Aluminum hopping between interstitial positions in tetragonal ordered In0.5Al0.5P (No. 115) (ion charge: 3, path: the easiest) was studied in ML-HSE06 on a learned potential's paths, where its diffusion energy barrier equals 1.63 eV.
Within ML-r2SCAN on a learned potential's paths, C migration by the vacancy mechanism in C18H13BrO2S (P21) (charge: 2, path: the easiest) is found to have a diffusion energy barrier of 0.92 eV.
S migration by the vacancy mechanism in V2S5 (C2/m) (charge: -2, path: the easiest) was studied in ML-r2SCAN on a learned potential's paths, where its diffusion energy barrier equals 0.73 eV.
Within ML-r2SCAN on a learned potential's paths, zinc vacancy migration in hexagonal C2ZnN (No. 194) (path: the easiest) is found to have a diffusion energy barrier of 0.72 eV.
Ca migration by the vacancy mechanism in Ca3SrTa2O9 (P63/mmc) (charge: 2, path: the easiest) was studied in ML-HSE06 on a learned potential's paths, where its diffusion energy barrier equals 1.39 eV.
Carbon hopping between interstitial positions in cubic Ta7CuC8 (No. 225) (path: the easiest) was studied in ML-r2SCAN on a learned potential's paths, where its diffusion energy barrier equals 0.93 eV.
Within ML-HSE06 on a learned potential's paths, silver vacancy migration in tetragonal Ba2Ag2NiO2Se2 (No. 139) (ion charge: 1, path: the easiest) is found to have a diffusion energy barrier of 0.13 eV.
Manganese vacancy migration in monoclinic Gd8MnGa7O24 (No. 14) (ion charge: 3, path: the easiest) was studied in ML-r2SCAN on a learned potential's paths, where its diffusion energy barrier equals 2.67 eV.
Within ML-r2SCAN+rVV10 on a learned potential's paths, Te migration by the vacancy mechanism in TiTe2 (P-3m1) (path: the easiest) is found to have a diffusion energy barrier of 1.10 eV.
Copper vacancy migration in rhombohedral Ti3Cu2C2 (No. 166) (path: the easiest) was studied in ML-r2SCAN on a learned potential's paths, where its diffusion energy barrier equals 0.57 eV.
Oxygen vacancy migration in orthorhombic CaCu3O4 (No. 65) (ion charge: 3, path: the easiest) was studied in ML-HSE06 on a learned potential's paths, where its diffusion energy barrier equals 1.02 eV.
Mercury vacancy migration in hexagonal HgTe (No. 186) (ion charge: 2, path: the easiest) was studied in ML-r2SCAN+rVV10 on a learned potential's paths, where its diffusion energy barrier equals 0.86 eV.
Within ML-r2SCAN on a learned potential's paths, Tm migration by the vacancy mechanism in Tm2O3 (Ia-3) (charge: 3, path: the easiest) is found to have a diffusion energy barrier of 2.59 eV.
Within ML-r2SCAN on a learned potential's paths, platinum hopping between interstitial positions in orthorhombic ZrPtGe (No. 62) (path: the easiest) is found to have a diffusion energy barrier of 1.27 eV.
Within ML-r2SCAN+rVV10 on a learned potential's paths, tin vacancy migration in triclinic Sn4SeO3 (No. 2) (ion charge: 2, path: the easiest) is found to have a diffusion energy barrier of 0.75 eV.
Aluminum vacancy migration in tetragonal ordered AlSb0.5As0.5 (No. 115) (ion charge: 3, path: the easiest) was studied in ML-r2SCAN+rVV10 on a learned potential's paths, where its diffusion energy barrier equals 1.36 eV.
Barium vacancy migration in monoclinic BaSn4As4S13 (No. 6) (ion charge: 1, path: the easiest) was studied in ML-HSE06 on a learned potential's paths, where its diffusion energy barrier equals 1.22 eV.
Lithium vacancy migration in monoclinic Li2ZnSiTe4 (No. 7) (ion charge: 1, path: the easiest) was studied in ML-HSE06 on a learned potential's paths, where its diffusion energy barrier equals 0.54 eV.
Within ML-r2SCAN on a learned potential's paths, Nb migration by the vacancy mechanism in Nb3Co (Pm-3n) (path: the easiest) is found to have a diffusion energy barrier of 0.57 eV.
Oxygen vacancy migration in orthorhombic Cu2SnO4 (No. 55) (ion charge: -2, path: the easiest) was studied in ML-r2SCAN on a learned potential's paths, where its diffusion energy barrier equals 0.82 eV.
Magnesium hopping between interstitial positions in orthorhombic MgGeTe2 (No. 33) (ion charge: 2, path: the easiest) was studied in ML-HSE06 on a learned potential's paths, where its diffusion energy barrier equals 0.37 eV.
Within ML-r2SCAN on a learned potential's paths, nitrogen vacancy migration in rhombohedral Mo3N2 (No. 166) (path: the easiest) is found to have a diffusion energy barrier of 2.41 eV.
Oxygen vacancy migration in tetragonal Ba3SrTi4O12 (No. 107) (ion charge: -2, path: the easiest) was studied in ML-HSE06 on a learned potential's paths, where its diffusion energy barrier equals 0.53 eV.
O migration by the vacancy mechanism in BaAl2O4 (Fd-3m) (charge: -2, path: the easiest) was studied in ML-r2SCAN on a learned potential's paths, where its diffusion energy barrier equals 0.41 eV.